Machine-learning estimates, not calculations

Task: estimate the surrogate r2SCAN+rVV10 result for Imma BaAg2(011) on P-6m2 MoC(11-20).
Answer: separation work 1.6 J m-2

Task: estimate the surrogate r2SCAN+rVV10 result for P6/mmm ScB2(0001) on Fm-3m Th(111).
Answer: separation work 4.82 J m-2

Task: estimate the surrogate r2SCAN+rVV10 result for tetragonal Mo₂N(001)/rhombohedral PdCoO₂(011̄2).
Answer: separation work 2.63 J m-2

Q: What does surrogate r2SCAN+rVV10 give for Fm-3m DyH2(111) on Fm-3m TiC(100)?
A: The separation work is 2.12 J m-2.

Task: estimate the surrogate r2SCAN+rVV10 result for hexagonal La(0001)/hexagonal BaAg₅(112̄1).
Answer: separation work 1.83 J m-2

Q: What does surrogate r2SCAN+rVV10 give for cubic C(100)/hexagonal BaAgP(101̄0)?
A: The separation work is 1.18 J m-2.

Task: estimate the surrogate r2SCAN+rVV10 result for hexagonal Hf₂S(101̄0)/tetragonal Bi₂O₂Se(101) (remark: this method failed a lab check: work of separation).
Answer: separation work 1.66 J m-2

Task: estimate the surrogate r2SCAN+rVV10 result for tetragonal CuAu(110)/tetragonal LuVO₄(100) (remark: this method failed a lab check: work of separation).
Answer: separation work 0.81 J m-2

Q: What does surrogate r2SCAN+rVV10 give for Pd(111) on NbO(110) (niobium monoxide structure) (remark: this method has passed no lab check, and failed one on pairs that react)?
A: The ideal work of separation (W_sep) is 3.6 J m-2.

Q: What does surrogate r2SCAN+rVV10 give for orthorhombic YSi(111)/hexagonal Sr(0001)?
A: The separation work is 1.24 J m-2.

Task: estimate the surrogate r2SCAN+rVV10 result for tetragonal Ta₂Si(211)/tetragonal Pt₂Si(101).
Answer: separation work 3.53 J m-2

Task: estimate the surrogate r2SCAN+rVV10 result for hexagonal ScB₂(112̄0)/orthorhombic Sr₂Sn(001) (remark: this method failed a lab check: work of separation).
Answer: separation work 1.54 J m-2

Q: What does surrogate r2SCAN+rVV10 give for P6322 Ni3N(0001) on P63/mmc Tm(0001)?
A: The separation work is 4.72 J m-2.

Task: estimate the surrogate r2SCAN+rVV10 result for tetragonal Pt₂Si(101)/cubic ThP(100).
Answer: separation work 2.29 J m-2

Q: What does surrogate r2SCAN+rVV10 give for monoclinic TaSb₂(101̄)/trigonal TiSe₂(0001)?
A: The separation work is 0.33 J m-2.

Q: What does surrogate r2SCAN+rVV10 give for tetragonal V₃B₂(201)/cubic SrPd₂(100)?
A: The separation work is 2.91 J m-2.

Q: What does surrogate r2SCAN+rVV10 give for cubic HfIr₃(111)/cubic PaAs(100)?
A: The separation work is 3.91 J m-2.

Task: estimate the surrogate r2SCAN+rVV10 result for Pm-3m NdCd(100) on Im-3m W(100).
Answer: separation work 3.37 J m-2

Task: estimate the surrogate r2SCAN+rVV10 result for cubic YNi₂(110)/orthorhombic HfSi₂(010).
Answer: separation work 4.15 J m-2

Task: estimate the surrogate r2SCAN+rVV10 result for InSe(0001) (P6₃/mmc)/tetragonal ZrO₂(100).
Answer: separation work 0.49 J m-2

Q: What does surrogate r2SCAN+rVV10 give for cubic PdCu₃(100)/cubic Nb(100)?
A: The separation work is 3.77 J m-2.

Task: estimate the surrogate r2SCAN+rVV10 result for Ba(110) bonded to TaN(001) (rock salt structure) (remark: this method has passed no lab check, and failed one on pairs that react).
Answer: ideal work of separation (W_sep) 1.18 J m-2

Task: estimate the surrogate r2SCAN+rVV10 result for cubic V₃Si(100)/tetragonal ZrSiO₄(110) (remark: this method failed a lab check: work of separation).
Answer: separation work 1.52 J m-2

Q: What does surrogate r2SCAN+rVV10 give for cubic RbAu(110)/cubic C(110)?
A: The separation work is 0.98 J m-2.

Task: estimate the surrogate r2SCAN+rVV10 result for tetragonal CuAlSe₂(110)/tetragonal CuInS₂(110).
Answer: separation work 1.3 J m-2

Task: estimate the surrogate r2SCAN+rVV10 result for orthorhombic YF₃(010)/orthorhombic FeSe₂(001).
Answer: separation work 0.35 J m-2

Q: What does surrogate r2SCAN+rVV10 give for Fm-3m Ni(111) on Pnma ThSe2(100) (remark: this method failed a lab check: work of separation)?
A: The separation work is 1.61 J m-2.

Task: estimate the surrogate r2SCAN+rVV10 result for cubic HfRu(111)/cubic LiGa(111).
Answer: separation work 3.51 J m-2

Task: estimate the surrogate r2SCAN+rVV10 result for cubic Pd₃Sn(100)/hexagonal BaAgP(101̄0) (remark: this method failed a lab check: work of separation).
Answer: separation work 1.81 J m-2

Q: What does surrogate r2SCAN+rVV10 give for Pmmn Ag3Sn(100) on P21212 Pd7Se4(110)?
A: The separation work is 2.03 J m-2.

Q: What does surrogate r2SCAN+rVV10 give for P6422 TaSi2(10-10) on I-42d CuGaS2(110) (remark: this method failed a lab check: work of separation)?
A: The separation work is 1.67 J m-2.

Q: What does surrogate r2SCAN+rVV10 give for Ag(001) bonded to AlF₃(101̄0) (rhombohedral trifluoride structure) (remark: this method failed a lab check: a work of adhesion's change between two substrates)?
A: The ideal work of separation (W_sep) is 0.25 J m-2.